Neural-network predictions for materials that may not exist:

[ML-r2SCAN] YCu₂ on 4H-SiC (0001): interface energy = 1.21 J/m²
[ML-r2SCAN] Mo₅Si₃ on AlSb (001): interface energy = 1.55 J/m²
[ML-r2SCAN] ZrPd3 on AlP(110): interface energy = 1.05 J/m²
[ML-r2SCAN] TaRu on GaAs(110): interface energy = 0.62 J/m²
[ML-r2SCAN] ZrPd₃ on AlGaN₂ (101̄0): interface energy = 1.49 J/m²
[ML-r2SCAN] ScAg on AlSb(110): interface energy = -0.26 J/m²
[ML-r2SCAN] K on O-terminated diamond (001): interface energy = -2.75 J/m²
[ML-r2SCAN] ErS on AlGaAs₂ (110): interface energy = 0.34 J/m²
[ML-r2SCAN] Sc₃CoC₄ on GaN (0001̄): interface energy = 0.05 J/m²
[ML-r2SCAN] Mg₂Au on BeTe (001): interface energy = 0.17 J/m²
[ML-r2SCAN] VCoSi on GaN (0001): interface energy = 2.45 J/m²
[ML-r2SCAN] MgIn on Si (001): interface energy = 0.77 J/m²
[ML-r2SCAN] NiGe on AlAs (110): interface energy = 1.22 J/m²
[ML-r2SCAN] LaRh₃ on c-BN (001): interface energy = 3.36 J/m²
[ML-r2SCAN] V₃Pt on CdS (101̄0): interface energy = 0.90 J/m²
[ML-r2SCAN] CoSi₂ on InGaP₂ (110): interface energy = 1.42 J/m²